Formula; Symmetry; System; Functional; Remark; Result
CuCoZnIn; Pmmm; -; ML-DFT-r2SCAN; -; shear modulus G 51 GPa
Rb₄Ti₂O₇; P1; -; ML-DFT-r2SCAN; -; bulk modulus B 34.5 GPa
Ni₂InAsS₂; Pmn2₁; (010) face; ML-DFT-r2SCAN; -; surface energy γ 0.48 J m-2
PbCrPaS₆; P312; -; ML-DFT-r2SCAN; -; predicted energy band gap 0.57 eV
non-crystalline Si₀.₇₈Ti₀.₁₄Mg₀.₀₈O₁.₁N₀.₅₄; -; -; ML-DFT-r2SCAN; a learned potential made the glass; predicted electronic band gap taking tail states into account 2.01 eV
Fe₃ZrO₈; Immm; -; ML-r²SCANh; -; ΔHf -1.94 eV per atom
Sr₆SiSb₂O₁₃; P6₃/mmc; temperature: 300; ML-DFT-r2SCAN; -; isotropic average of the lattice thermal conductivity tensor at room temperature without isotopic disorder (phonon Boltzmann equation, r2SCAN meta-GGA) 1.48 W/(m·K)
RbPd3Sb2; C2/m; (100) surface; ML-DFT-r2SCAN; -; work function 3.24 eV